Surrogate-model predictions

## cubic magnesium oxide (space group Fm-3m, No. 225), $\mathrm{As_{O}}$–$\mathrm{Vac_{Mg}}$ pair
ML-hybrid DFT (HSE06) results
remark: shallow levels aren't counted
transition level above valence band (+1/0): 2.22 eV

## ferroelectric orthorhombic hafnium oxide, $\mathrm{La_{Hf}}$–$\mathrm{W_{Hf}}$ pair
ML-hybrid DFT (HSE06) results
binding energy (positive if they attract) (La_Hf(-1) + W_Hf(+1) → La_Hf–W_Hf(0)): 0.4 eV

## cubic boron nitride, $\mathrm{Cd_{B}}$–$\mathrm{Ga_{B}}$ pair
ML-estimated hybrid DFT (HSE06) results
binding energy (positive if they attract) (Fermi level at the valence band's top): 0.14 eV

## silicon-I, $\mathrm{Pt_{Si}}$–$\mathrm{Cl_{i}}$ pair
surrogate hybrid DFT (HSE06) results
remark: shallow levels aren't counted
transition level above valence band (0/-1): 0.93 eV

## alpha-quartz silica (space group P3$_{2}$21, No. 154), $\mathrm{Ga_{Si}}$–$\mathrm{Li_{Si}}$ pair
estimated hybrid DFT (HSE06) results
remark: shallow levels aren't counted
transition level above valence band (0/-1): 2.32 eV

## 4H-silicon carbide (space group P6$_{3}$mc, No. 186), $\mathrm{Be_{i}}$–$\mathrm{F_{i}}$ pair
estimated hybrid DFT (HSE06) results
remark: shallow levels aren't counted
transition level above valence band (+1/-1): 2.63 eV

## anatase (titanium dioxide), $\mathrm{Ni_{i}}$–$\mathrm{Ni_{i}}$ pair
ML-hybrid DFT (HSE06) results
remark: shallow levels aren't counted
transition level above valence band (+4/+3): 2.24 eV

## germanium-I, $\mathrm{Vac_{Ge}}$–$\mathrm{Ni_{i}}$ pair
estimated hybrid DFT (HSE06) results
binding energy (positive if they attract) (v_Ge(-2) + Ni_i(0) → v_Ge–Ni_i(-2)): 1.31 eV

## hexagonal beryllium oxide (space group P6$_{3}$mc, No. 186), diffusion of interstitial gallium, wurtzite, singly negative
ML-hybrid DFT (HSE06) results
migration barrier: 1.1 eV

## monoclinic HZO (space group Pc, No. 7), $\mathrm{B_{Zr}}$–$\mathrm{Li_{Hf}}$ pair, ordered alloy structure
ML-estimated hybrid DFT (HSE06) results
binding energy (positive if they attract) (B_Zr(-1) + Li_Hf(-3) → B_Zr–Li_Hf(-4)): 0.1 eV

## bixbyite indium oxide, $\mathrm{Be_{In}}$–$\mathrm{Ti_{In}}$ pair
surrogate hybrid DFT (HSE06) results
binding energy (positive if they attract) (Be_In(-1) + Ti_In(+1) → Be_In–Ti_In(0)): 0.48 eV

## w-aluminum nitride, complex of a zinc substitutional on aluminum and an interstitial vanadium atom
estimated hybrid DFT (HSE06) results
binding energy (positive if they attract) (Zn_Al(-1) + vanadium_i(0) → Zn_Al–vanadium_i(-1)): 0.45 eV

## monoclinic gallium oxide, $\mathrm{Cd_{Ga}}$–$\mathrm{Vac_{Ga}}$ pair
estimated hybrid DFT (HSE06) results
remark: shallow levels aren't counted
transition level above valence band (0/-2): 1.88 eV

## GeO2 (space group P3121), W migration by the interstitial mechanism, α-quartz, charge +1
surrogate DFT (r2SCAN) results
migration barrier: 1.44 eV

## monoclinic zirconia (space group P2$_{1}$/c, No. 14), diffusion of interstitial tungsten, monoclinic, triply positive
ML-predicted DFT (r2SCAN) results
migration barrier: 2.64 eV

## Sc2O3 (space group Ia-3), Br migration by the interstitial mechanism, bixbyite, charge +1
ML-predicted hybrid DFT (HSE06) results
migration barrier: 1.61 eV

## hexagonal lanthanum oxide, $\mathrm{C_{O}}$–$\mathrm{N_{O}}$ pair
surrogate hybrid DFT (HSE06) results
remark: shallow levels aren't counted
transition level above valence band (+5/+3): 2.54 eV

## theta-alumina, $\mathrm{Hf_{Al}}$–$\mathrm{Zn_{Al}}$ pair
ML-predicted hybrid DFT (HSE06) results
remark: shallow levels aren't counted
transition level above valence band (0/-1): 6.12 eV

## zircon (ZrSiO$_{4}$), $\mathrm{F_{O}}$–$\mathrm{W_{Zr}}$ pair
ML-hybrid DFT (HSE06) results
binding energy (positive if they attract) (between neutral defects): 0.96 eV

## zinc-blende SiGe (space group F-43m), Hf on Ge's site next to interstitial H, an ordered alloy
ML-hybrid DFT (HSE06) results
binding energy (positive if they attract) (Hf_Ge(0) + H_i(-1) → Hf_Ge–H_i(-1)): 0.45 eV

## beta-silicon nitride, complex of a zirconium substitutional on silicon and an interstitial vanadium atom
surrogate hybrid DFT (HSE06) results
binding energy (positive if they attract) (Zr_Si(0) + vanadium_i(+2) → Zr_Si–vanadium_i(+2)): 0.38 eV

## α-gallium nitride, $\mathrm{W_{Ga}}$–$\mathrm{Ga_{i}}$ pair
ML-hybrid DFT (HSE06) results
remark: shallow levels aren't counted
transition level above valence band (+3/+2): 1.7 eV

## cubic gallium antimonide (space group F-43m, No. 216), diffusion of interstitial tungsten, zinc-blende, net charge 0
ML-predicted hybrid DFT (HSE06) results
migration barrier: 1.08 eV

## NiSi (space group Pnma), Se migration by the vacancy mechanism, orthorhombic, on Si's site, paired with a vacancy of Si
ML-estimated DFT (r2SCAN) results
migration barrier: 1.61 eV